Surrogate-model predictions

- polar orthorhombic HfO2 in Pca21, Al atom occupying a Hf site paired with a Na interstitial: ML-HSE06 binding energy (attraction positive) for Al_Hf(0) + Na_i(+1) → Al_Hf–Na_i(+1) 0.57 eV
- CdTe in F-43m, N_i carrying total charge +1, zinc-blende: ML-predicted HSE06 migration barrier 1.04 eV
- cubic BN, niobium substituting for boron beside lanthanum in place of one boron atom: ML-HSE06 (remark: shallow levels aren't counted) ε(+2/+1) above the valence band maximum 2.83 eV
- wurtzite ZnO, nearest-neighbor pair of a N interstitial and substitutional Si on the Zn sublattice: ML-HSE06 complex binding energy with E_F at the valence band's top -1.16 eV
- wurtzite GaN, Nb_Ga-V_N complex: estimated HSE06 defect-pair binding energy for Nb_Ga(0) + v_N(0) → Nb_Ga–v_N(0) 1.87 eV
- zinc-blende AlAs in F-43m, sulfur in place of one arsenic atom next to a silicon atom occupying an aluminum site: ML-estimated HSE06 equilibrium binding energy at the valence band's top -0.64 eV
- MoS2 in P63/mmc, migration of interstitial Sc, bulk 2H, charge +1: surrogate HSE06 migration barrier 1.45 eV
- cubic diamond (C), Be_C-Zn_C pair: estimated HSE06 fixed-charge binding energy for Be_C(-1) + Zn_C(0) → Be_C–Zn_C(-1) 4.28 eV
- zinc-blende ZnS, 1NN complex of a single Na atom replacing Zn with a single Ga atom replacing Zn: ML-HSE06 complex binding energy with E_F at mid-gap 0.54 eV
- 4H-SiC, Be on the Si site paired with a La atom occupying a Si site: ML-estimated HSE06 energy lowering upon pairing, Be_Si(-1) + La_Si(0) → Be_Si–La_Si(-1) 1.41 eV
- CuAu-I ordered InGaAs2 in P-4m2, Si on the In site beside a Fe atom occupying a Ga site, an ordered alloy: ML-estimated HSE06 (remark: shallow levels aren't counted) +1/0 level relative to the VBM 0.09 eV
- wurtzite AlN, substitutional Ga on the N site immediately neighbouring Si substituting for Al: surrogate HSE06 (remark: shallow levels aren't counted) location of ε(+1/0) above the valence band edge 2.89 eV
- diamond cubic Si, complex of one Na atom in an interstitial position and one H atom in an interstitial position at nearest-neighbour separation: estimated HSE06 complex binding energy for total charge 0 1 eV
- rock-salt MgO, B on Mg's site next to Y on Mg's site: surrogate HSE06 stabilization energy of the pair in B_Mg(-2) + Y_Mg(0) → B_Mg–Y_Mg(-2) 1.84 eV
- zinc-blende GaAs in F-43m, Lu at a site normally held by Ga as a nearest neighbour of the Si-on-As substitution: ML-predicted HSE06 binding energy (positive if they attract) (Lu_Ga(0) + Si_As(-1) → Lu_Ga–Si_As(-1)) -0.12 eV
- Cu2O in Pn-3m, interstitial phosphorus diffusion, cuprite, charge +1: ML-predicted HSE06 migration barrier 0.89 eV